Estimates, from a fitted model

<!-- CsNa$_2$YbP$_2$O$_8$ ML-estimated volume per atom: 13.7 Å^3 -->

<!-- Eu$_3$Tb ML-estimated workfunction: 2.3 eV -->